Output of a DFT surrogate for materials that may not exist.

Fd-3m LuIr2(110) on P-4m2 Ga2AsP(100) [zincblende (110)] | ML-r2SCAN+rVV10 with HSE06 band edges (remark: this method failed a lab check) | electron injection barrier: 1.02 eV
(HfO2)0.382(TiO2)0.315(La2O3)0.124(SiO2)0.18 glass | ML-r2SCAN+rVV10 (remark: a learned potential made the glass) | formation energy per atom (E_form): -3.52 eV/atom
amorphous Ti0.9Ho0.1O0.43N1.01 on GaN | ML-r2SCAN with hybrid band edges (remark: a learned potential made the glass; this method failed a lab check; 4f levels left out) | conduction-edge offset (barrier for electrons): -0.07 eV
amorphous SiO2/HfO2 with an oxide layer of 50% Eu and 50% W | ML-r2SCAN (remark: a learned potential made the glass; this method failed a lab check; the HfO2 is largely crystalline) | ΔVt: -0.291 V
Y(HSO4)3·H2O [P-1], at a temperature of 300 K | ML-r2SCAN | kL (no isotope scattering): 1.30 W m-1 K-1
In0.8125Ga0.1875As0.5P0.5/In0.75Al0.25As on In0.25Al0.75As(001) | ML-HSE06+SOC (remark: this method failed a lab check) | barrier height for electrons going from In0.8125Ga0.1875As0.5P0.5 to In0.75Al0.25As: 0.08 eV
face-centered cubic Ag, dilute-limit Hf incorporation | ML-r2SCAN | solution energy relative to the elemental solute: 0.55 eV
Ce3Ga5GeO14 [P3] | ML-r2SCAN | valence-band hole effective mass: 48 m₀